# Estimates from a network trained on simulations for possibly hypothetical materials (not first-principles results)

| crystal | symmetry | system | theory | result |
|---|---|---|---|---|
| B6In5NpO18 | #150 | - | ML-r²SCAN | maximum on-site magnetic moment 3.08 Bohr magnetons |
| CdCl6RbRu | #5 | - | ML-r2SCAN+rVV10 shifted to the HSE06 gap | ideal solar cell efficiency η (thickness L = 0.5 μm, direct absorption) 11.9 % |
| GaGe3La8RuZr4 | #123 | - | ML-r²SCAN | average speed of sound 2.34 km/s |
| Sr7Ir2Sn2 | Imm2 | - | ML-r²SCAN | volumetric mass density 5.50 g/cc |
| Bi7Mn8O32Re | #1 | - | ML-HSEsol | average volume per atom 11.7 Å³/atom |
| FLuO3Zr | #7 | - | ML-r²SCAN | formation energy per atom including spin-orbit coupling -3.77 eV atom⁻¹ |
| Nb14PtSn | #65 | (201) surface plane | ML-r²SCAN | tensile surface stress τ averaged over in-plane directions 2.77 N/m |
| Bi2Fe6La6SbSe3 | #160 | - | ML-r²SCAN | fraction of daylight transmitted by a 10-nm-thick film 32.6 % |
| Sc2Se5SnZn | #36 | - | ML-r2SCAN+rVV10 shifted to the HSE06 gap | refractive index at 589 nm 3.82 |
| F6SrZr | #2 | - | ML-r2SCAN shifted to the HSE06 gap | refractive-index anisotropy at 589 nm 0.035 |
| Ca2GaS5Sc | #36 | - | ML-r2SCAN shifted to the HSE06 gap | ideal solar cell efficiency η (thickness L = 0.5 μm, direct absorption) 2.6 % |
| Al4Au9Pd9TiV | #1 | - | ML-r²SCAN | real part of the relative permittivity at 633 nm -4.6 |
| AlInO5Zn2 | #2 | - | ML-r2SCAN+SOC | hole-band spin splitting 0.00 meV |
| Pt3RhSi4 | #87 | - | ML-r²SCAN | C33 335 GPa |
| Ca6Mg2Sb2Te5 | R-3m | - | ML-HSE | predicted E_g^dir 2.13 eV |
| Bi2Pt3Sb2 | #14 | - | ML-r²SCAN | density of states at the Fermi level 0.389 per eV per atom |